Surrogate-model predictions for materials that may not exist (not calculations).

Task: estimate the ML-GGA-PBEsol result for tetragonal Ni₇Ir [I4/mmm, tetragonal].
Answer: B_0 243 GPa

Task: estimate the ML-r²SCAN, without spin-orbit coupling, over all directions result for Cs2RbK2ReO6 [P21].
Answer: electron band mass 1.53 mₑ

Task: estimate the ML-r²SCAN result for cubic Cu₂MnB [F-43m, cubic].
Answer: enthalpy of formation 0.05 eV atom⁻¹

Q: What does ML-r²SCAN give for W2Si3P6Se [P3m1]?
A: The clamped-ion permittivity ε_∞ computed with the r2SCAN functional is 10.8.

Task: estimate the ML-r²SCAN result for the (023) surface of Zr3CuTe [Cmcm].
Answer: E_vac − E_F 3.64 eV

Q: What does ML-DD-RSH-CAM give for an As vacancy in monoclinic Li₄Ca₂MgGe₂As₆ [C2/m, monoclinic] (remark: further charges may be stable)?
A: The E(+/0) - E_VBM is 0.75 eV.

Task: estimate the ML-r²SCAN+rVV10 result for an Ag(111) contact to ML α-In₂Se₃ (tetrahedral In down).
Answer: unrelaxed W_sep 0.55 J/m²

Task: estimate the ML-r²SCAN on a learned potential's paths result for Dy vacancy diffusion in cubic Dy₂Se₃ [Ia-3, cubic] (ion charge: 3, path: the easiest).
Answer: migration energy barrier 1.39 eV

Q: What does ML-r²SCAN give for monoclinic K₅Zr₂F₁₃ [P2₁, monoclinic]?
A: The enthalpy of formation is -3.62 eV atom⁻¹.

Task: estimate the ML-r²SCAN result for trigonal CaZn₂Ni₂Pt₂Au [P-3m1, trigonal].
Answer: estimated band-gap energy 0.00 eV

Task: estimate the ML-r²SCAN+rVV10 result for rhombohedral NaSrSnSe [R-3m, rhombohedral].
Answer: estimated band-gap energy 0.20 eV

Task: estimate the ML-r²SCAN result for tetragonal BaSr₂LaAg [I-4m2, tetragonal].
Answer: estimated band-gap energy 0.00 eV

Task: estimate the ML-r²SCAN with HSE06 band edges result for the H interstitial in tetragonal CuZn₂GaSe₄ [I-42m, tetragonal] (under the most favorable growth conditions for the defect) (remark: further charges may be stable).
Answer: formation energy with the Fermi level at midgap 1.91 eV

Q: What does ML-r²SCAN+rVV10 give for the P(010)/CaSb₂O₆(10-12) interface (remark: this method failed a lab check)?
A: The ideal work of separation (W_sep) is 0.41 J/m².

Q: What does ML-r²SCAN+rVV10 give for Hf-Ta-La-O glass (cation ratio Hf:Ta:La = 51:27:22) (remark: a learned potential made the glass)?
A: The formation energy per atom is -3.58 eV atom⁻¹.

Task: estimate the ML-r²SCAN result for a CrPt electrode on ZrO₂ (remark: a learned potential made the glass; this method failed a lab check).
Answer: effective work function of the metal on the dielectric 4.41 eV

Task: estimate the ML-r²SCAN result for tetragonal TbAu₂GaAl [P4/nmm, tetragonal] (remark: 4f levels left out).
Answer: estimated band-gap energy 0.00 eV

Task: estimate the ML-r²SCAN+U result for rhombohedral Sr₃MoO₆ [R3, rhombohedral] (remark: without LO-TO splitting).
Answer: ω_max(Γ) 747 cm⁻¹

Task: estimate the ML model of a dielectric-dependent hybrid with spin–orbit coupling result for the SrₓPb₁₋ₓSnO₃ (x = 0.5)/AgNbO₃ heterojunction, coherently strained to (001)-oriented SrTiO₃ (remark: this method failed a lab check).
Answer: barrier height for holes going from Sr₀.₅Pb₀.₅SnO₃ to AgNbO₃ -0.11 eV

Task: estimate the ML-r²SCAN+rVV10 result for a neutral Hg vacancy in cubic HgTe [Fm-3m, cubic] (mercury chemical potential at its upper limit).
Answer: formation energy 0.90 eV

Q: What does ML-r²SCAN give for Al-Te-La-O glass (cation ratio Al:Te:La = 59:28:13) (remark: a learned potential made the glass)?
A: The total dielectric constant (electronic + ionic) is 13.0.

Q: What does ML-r²SCAN with hybrid band edges give for the Hf₀.₈Sc₀.₂O₁.₁₆N₀.₅–4H-SiC interface (remark: a learned potential made the glass; this method failed a lab check)?
A: The barrier height for electrons going from 4H-SiC to Hf₀.₈Sc₀.₂O₁.₁₆N₀.₅ is 0.14 eV.

Task: estimate the ML-r²SCAN result for hexagonal TmFe₃Au₂ (10-12) [P-62m, hexagonal].
Answer: E_vac − E_F 3.97 eV

Task: estimate the ML-HSE06 result for monoclinic CsNa₃TiO₄ [Cm, monoclinic].
Answer: clamped-ion dielectric permittivity ε(∞) 2.78